{"compound": "ordered Mg0.25Cd0.75Te", "space_group": "P-43m, #215", "system": "cadmium self-interstitial", "method": "ML-HSE06 hybrid DFT", "remark": "further charges may be stable", "E(+1/0) - E_VBM [eV]": 1.7}
{"compound": "Cd2 K1 N4 Tc1", "space_group": "P1, #1", "method": "ML-r2SCAN meta-GGA", "hole effective mass [m₀]": 2.0}
{"compound": "SrNiGe2Si", "space_group": "I4mm", "system": "(110) surface", "method": "ML-RPBE", "ΔE_N2* (RPBE) [eV]": -0.1}
{"compound": "Ge1 W1 (20-23)", "space_group": "P63/mmc, #194", "method": "ML-r2SCAN meta-GGA", "electron work function [eV]": 4.6}